Machine-learning estimates, not calculations

1. orthorhombic SrCaSi (001) on monoclinic Te₂O₅ (100): ML-predicted r2SCAN+rVV10 work of separation 3.63 J/m^2